# Values estimated by a neural network for known or invented materials (not simulated directly)

crystal; space group; case; theory; remark; result
bilayer V2CS2 in the 1T phase; -; -; ML-r2SCAN+rVV10; this method failed a lab check; work of separation W_sep 0.40 J m-2
Al2SiO5; Pm; neutral O vacancy, O-rich; ML-r²SCAN; -; E_f 5.9 eV
CuMgO2; Cmme; -; ML-r2SCAN+U; -; K_0 166 GPa
Tm5AsS4; Immm; -; ML-HSE; 4f levels left out; predicted band gap 0.0 eV
LiGaB2O5; Ima2; -; ML-r²SCAN; -; E_form -2.4 eV per atom
Mg2Zn5GaB2; P4/mbm; Ga and Mg on each other's sites, charge: 0; ML-r²SCAN; -; energy required to interchange two atoms on nearby lattice sites 0.6 eV
CaLaNi2Sb2As2Rh8; I4mm; -; ML-r²SCAN; -; plasma frequency ω_p 2.8 eV
radium strontium palladium oxide (RaSrPdO3); Imm2; -; ML-HSE; -; high-frequency dielectric constant ε_∞ 4.7